These calculated values have been blurred a little, so none is exact

Q: What does approximate DFT-HSE06 give for the fluorine-titanium pair (F_O–Ti_Hf) in o-HfO₂ in Pca2₁, no. 29?
A: The (2+/1+) level's depth below the conduction band minimum is 5.37 eV.

Q: What does approximate DFT-HSE06 give for the nitrogen-sodium pair (N_O–Na_Cu) in Cu₂O in Pn3̄m, no. 224?
A: The binding energy (energy released on pairing) for EF at the VBM is -0.33 eV.

Task: estimate the approximate DFT-HSE06 result for the zinc-hydrogen pair (Zn_Ga–Hᵢ) in GaAs (remark: at or just beyond a band edge in HSE06).
Answer: (0/2−) level relative to the valence band maximum 1.55 eV

Q: What does approximate DFT-HSE06 give for the fluorine-zirconium pair (F_O–Zr_La) in hexagonal La₂O₃ in P3̄m1, no. 164?
A: The (1+/0) level's depth below the conduction band minimum is 0.3 eV.

Task: estimate the approximate DFT-HSE06 result for the nitrogen-vacancy pair (N_O–V_O) in anatase (TiO₂) (remark: N_O–v_O(+1) is lower with its parts further apart; a level of N_O–v_O may be missing).
Answer: binding energy (energy released on pairing) for EF at the CBM 0.24 eV

Task: estimate the approximate DFT-HSE06 result for Ga on Al's site next to Zr on Al's site in wurtzite AlN in P63mc.
Answer: (0/1−) level relative to the valence band maximum 4.76 eV

Task: estimate the approximate DFT-HSE06 result for the hydrogen-hydrogen pair (Hᵢ–Hᵢ) in AlAs (remark: at or just beyond a band edge in HSE06).
Answer: (0/2−) level relative to the valence band maximum 1.85 eV

Q: What does approximate DFT-HSE06 give for the silicon-vacancy pair (Si_Al–V_O) in theta-Al₂O₃ (remark: Si_Al–v_O(-4) can rearrange into a lower defect; some electrons of Si_Al–v_O(-4) may be the host's own; Si_Al–v_O(-4) may not be converged)?
A: The (1−/4−) level relative to the valence band maximum is 6.2 eV.

Task: estimate the approximate DFT-HSE06 result for the indium-tin pair (In_Zn–Sn_Zn) in ZnO.
Answer: binding energy (energy released on pairing) for In_Zn[1+] + Sn_Zn[1+] -> (In_Zn–Sn_Zn)[2+] -0.66 eV

Task: estimate the approximate DFT-HSE06 result for the boron-carbon pair (B_Si–C_Si) in 4H-SiC.
Answer: binding energy (energy released on pairing) for B_Si[0] + C_Si[0] + h⁺ -> (B_Si–C_Si)[1+] 1.06 eV

Q: What does approximate DFT-HSE06 give for the aluminum-hydrogen pair (Al_Si–Hᵢ) in sinoite (Si₂N₂O)?
A: The (0/2−) level's depth below the conduction band minimum is 1.5 eV.

Q: What does approximate DFT-r2SCAN give for Cl migration by the interstitial mechanism in ZnS in F-43m (zinc-blende, charge +1)?
A: The migration barrier in all three dimensions is 1 eV.

Task: estimate the approximate DFT-HSE06 result for In on Ge's site next to a vacancy of Ge in diamond-cubic Ge in Fd-3m.
Answer: binding energy (energy released on pairing) for In_Ge[1−] + V_Ge[0] + h⁺ -> (In_Ge–V_Ge)[0] 1.95 eV

Q: What does approximate DFT-HSE06 give for the carbon-sodium pair (C_Si–Naᵢ) in α-quartz SiO₂ in P3₂21, no. 154 (remark: C_Si–Na_i can rearrange into a lower defect)?
A: The binding energy (energy released on pairing) for EF at midgap is 0 eV.

Task: estimate the approximate DFT-r2SCAN result for Mg migration by the interstitial mechanism in BN in F-43m (zinc-blende, charge +2).
Answer: migration barrier in all three dimensions 1.14 eV

Task: estimate the approximate DFT-HSE06 result for Na on Mg's site next to a vacancy of Mg in MgO in Fm-3m.
Answer: binding energy (energy released on pairing) for Na_Mg[1−] + V_Mg[0] -> (Na_Mg–V_Mg)[1−] 0.39 eV